{"formula": "rhombohedral neptunium sesquisulfide", "sg": "#166", "xc": "ML-r2SCAN+rVV10", "shear modulus [GPa]": 25.9}
{"formula": "Au(001)/TiSi-terminated Mn5Si3-structured Ti5Si3(10−11) interface", "xc": "ML-r2SCAN+rVV10", "remark": "this method failed a lab check", "work of separation [J/m²]": 3.24}
{"formula": "hexagonal CaRh5(21-31) slab", "sg": "#191", "xc": "ML-DFT (r2SCAN)", "surface energy [J/m²]": 1.85}
{"formula": "orthorhombic InNb6Zn(061) slab", "sg": "#65", "xc": "ML-DFT (r2SCAN)", "work function [eV]": 4.12}
{"formula": "NbN/Si(001) stack", "xc": "ML-DFT (r2SCAN)", "interface energy [J/m²]": 0.56}
{"formula": "a-HfO2/AgV interface", "xc": "ML-DFT (r2SCAN)", "remark": "a learned potential made the glass; this method failed a lab check", "effective work function [eV]": 3.84}
{"formula": "monoclinic Ca2Hf3S8", "sg": "#12", "xc": "ML-DFT (r2SCAN)", "electronic permittivity by r2SCAN": 5.91}
{"formula": "Bi16O7SF32", "sg": "P1", "case": "Sc on S's site", "xc": "ML-hybrid DFT (HSE06)", "remark": "further charges may be stable", "transition level above valence band (0/-1) [eV]": 1.63}
{"formula": "amorphous Sm0.9Be0.1O1.45 on GaN", "xc": "ML-r2SCAN with hybrid band edges", "remark": "a learned potential made the glass; this method failed a lab check; 4f levels left out", "electron barrier [eV]": 1.32}
{"formula": "Y3Si5/AlN(000-1) stack", "xc": "ML-DFT (r2SCAN)", "interface energy [J/m²]": 1.40}
{"formula": "Nb3Ir/β-Ga2O3(100) stack", "xc": "ML-DFT (r2SCAN)", "interface energy [J/m²]": -0.26}
{"formula": "Ru(0001)/ML WS2", "xc": "ML-r2SCAN+rVV10", "unrelaxed work of separation [J/m²]": 1.48}
{"formula": "orthorhombic O3RaSn(121) slab", "sg": "#62", "xc": "ML-DFT (r2SCAN)", "ionization potential [eV]": 5.63}
{"formula": "tetragonal La5Mg2Sc", "sg": "#139", "xc": "ML-DFT (r2SCAN)", "plasma frequency [eV]": 2.86}
{"formula": "rhombohedral AsGa2Hf2InMn2Pd6", "sg": "#166", "xc": "ML-DFT (r2SCAN)", "predicted band gap [eV]": 0.00}
{"formula": "C28H36S2", "sg": "P-1", "xc": "ML-r2SCAN+rVV10", "predicted band gap [eV]": 2.84}
{"formula": "monoclinic AgCu11Sr", "sg": "#12", "xc": "ML-DFT (r2SCAN)", "plasma frequency [eV]": 5.48}
{"formula": "NaBr(100) (Fm-3m) on a MoO2(10-1) (P21/c) substrate, fit 2", "xc": "ML-r2SCAN+rVV10", "remark": "this method failed a lab check", "work of separation [J/m²]": 0.36}
{"formula": "TiAl(101) on SnO2(110) (rutile structure)", "xc": "ML-r2SCAN+rVV10", "remark": "this method failed a lab check", "work of separation [J/m²]": 3.00}
{"formula": "amorphous In40Sn29Zn28Hf3 oxide", "xc": "ML-r2SCAN+rVV10", "remark": "a learned potential made the glass", "Young's modulus [GPa]": 112}
{"formula": "amorphous Sb22Ge21S45Te12", "xc": "ML-r2SCAN with HSE06's shift", "remark": "a learned potential made the glass; this method failed a lab check", "predicted Tauc gap [eV]": 1.15}
{"formula": "Mg3HgO4", "sg": "Cmmm", "case": "Cl on O's site", "xc": "ML-r2SCAN with HSE06 band edges", "remark": "further charges may be stable", "transition level above valence band (0/-1) [eV]": 2.30}
{"formula": "orthorhombic Ir5MgPt6", "sg": "#71", "xc": "ML-DFT (r2SCAN)", "formation energy [eV per atom]": -0.13}
{"formula": "interface of Ga0.125In0.875As with In0.125Al0.4375Ga0.4375Sb, pseudomorphic on In0.75Al0.25As(001)", "xc": "ML-HSE06 + SOC", "remark": "this method failed a lab check", "hole barrier from the first layer into the second [eV]": -0.59}